| Formula | Theory | Remark | Ec − EF at the interface [eV] |
|---|---|---|---|
| fcc gold(111) on tetragonal Sr3Ti2O7(001) | ML-r2SCAN+rVV10 with HSE06 band edges | this method failed a lab check | 1.89 |
| Fm-3m InTe(100) on P-3m1 CaO2H2(0001), fit 2 | ML-r2SCAN+rVV10 with HSE06 band edges | this method failed a lab check | 4.46 |
| tetragonal dihafnium silicide (101) on cubic lithium chloride (100) | ML-r2SCAN+rVV10 with HSE06 band edges | this method failed a lab check | 2.86 |
| Pnma Ru2Si(001) on Pna21 ZnCl2(010) | ML-r2SCAN+rVV10 with HSE06 band edges | this method failed a lab check | 2.09 |